Estimates for ideal, clean interfaces

estimated r2SCAN+rVV10 predicts that Ti3B4(001) (Immm)/TiSi2(010) (Cmcm) has a work of separation (WoS) of 3.43 J m⁻².
estimated r2SCAN+rVV10 predicts that AgInSe2(101) (I-42d)/Fe2O3(01-12) (R-3c) has a work of separation (WoS) of 0.66 J m⁻².
estimated r2SCAN+rVV10 gives Ce(111)/LiNbO3(11−20) (remark: this method failed a lab check: a work of adhesion's change between two substrates) an interfacial cleavage energy of 2.02 J m⁻².
estimated r2SCAN+rVV10 predicts that Cmcm TiSi2(010) on R3m InSe(0001) (remark: this method failed a lab check: work of separation) has a work of separation (WoS) of 1.05 J m⁻².
estimated r2SCAN+rVV10 gives Zr2Si(101) (I4/mcm)/ZnGeN2(010) (Pna21) (remark: this method failed a lab check: work of separation) a work of separation (WoS) of 2.99 J m⁻².
estimated r2SCAN+rVV10 gives ZrAl3(001) (I4/mmm)/VH2(110) (Fm-3m) a work of separation (WoS) of 2.67 J m⁻².
estimated r2SCAN+rVV10 predicts that Ta2C(01-11) (P-3m1)/Si(100) (Fd-3m) (remark: this method failed a lab check: work of separation) has a work of separation (WoS) of 2.93 J m⁻².
estimated r2SCAN+rVV10 predicts that CaMg2As2(10-11) (P-3m1)/La2GeI2(0001) (R-3m) has a work of separation (WoS) of 0.29 J m⁻².
estimated r2SCAN+rVV10 gives Pm-3n Nb3Sn(110) on Pn-3m Cu2O(110) (remark: this method failed a lab check: work of separation) a work of separation (WoS) of 3.86 J m⁻².
estimated r2SCAN+rVV10 predicts that Fm-3m BaSe(100) on P42/mnm MgF2(100) has a work of separation (WoS) of 0.54 J m⁻².
estimated r2SCAN+rVV10 gives Mo3Ga(110) (Pm-3n)/Al(111) (Fm-3m) a work of separation (WoS) of 4.53 J m⁻².
estimated r2SCAN+rVV10 gives Ir3Ge7(110) (Im-3m)/SrAs(10-10) (P-62m) (remark: this method failed a lab check: work of separation) a work of separation (WoS) of 1.73 J m⁻².
estimated r2SCAN+rVV10 predicts that P4/nmm Ta2Se(001) on Pmc21 AlInN2(010) [wurtzite (10-10)] (remark: this method failed a lab check: work of separation) has a work of separation (WoS) of 0.61 J m⁻².
estimated r2SCAN+rVV10 gives Y2BiO2(001) (I4/mmm)/Ir2Si(010) (Pnma) a work of separation (WoS) of 3.24 J m⁻².
estimated r2SCAN+rVV10 predicts that MoTe2(0001) (P63/mmc)/CsH(100) (Fm-3m) has a work of separation (WoS) of 0.3 J m⁻².
estimated r2SCAN+rVV10 predicts that Pm-3m ZrRh3(100) on P63/mmc Ru(0001) has a work of separation (WoS) of 4.77 J m⁻².
estimated r2SCAN+rVV10 predicts that Ama2 Sr2GeSe4(100) on Pnma GdGaO3(001) has a work of separation (WoS) of 0.86 J m⁻².
estimated r2SCAN+rVV10 gives Ga(100) (Cmce)/Ag4SiO4(101) (P42/n) (remark: this method failed a lab check: work of separation) a work of separation (WoS) of 1.61 J m⁻².
estimated r2SCAN+rVV10 predicts that MnPt(101) (P4/mmm)/TaTe2(20-1) (C2/m) has a work of separation (WoS) of 1.2 J m⁻².
estimated r2SCAN+rVV10 gives Pr2O3(0001) (P-3m1)/Bi2O2Te(101) (I4/mmm) a work of separation (WoS) of 0.69 J m⁻².
estimated r2SCAN+rVV10 predicts that ThTe(110) (Pm-3m)/Sb2Se3(101) (Pnma) (remark: this method failed a lab check: work of separation) has a work of separation (WoS) of 1.41 J m⁻².
estimated r2SCAN+rVV10 predicts that SrHg(111) (Pm-3m)/ScAl3(111) (Pm-3m) has a work of separation (WoS) of 1.73 J m⁻².
estimated r2SCAN+rVV10 gives P63/mmc YCuO2(11-20) on I-42d AgAlS2(101) a work of separation (WoS) of 1.19 J m⁻².
estimated r2SCAN+rVV10 gives Cmcm Nb2B3(010) on Fm-3m Pd(110) a work of separation (WoS) of 4.79 J m⁻².